Estimates, from a fitted model

compound | ML-estimated heat of formation [eV/atom]
Au$_{3}$La$_{4}$: -0.73
CuSb3: 0.00
AgPt$_{3}$Si$_{7}$: -0.35
As$_{5}$In$_{2}$Rb$_{9}$: -0.53
SSb$_{2}$: -0.18
ClCoO: -1.0
I41md ZrSb: -0.9
BaCu$_{2}$La$_{2}$O$_{6}$: -2.6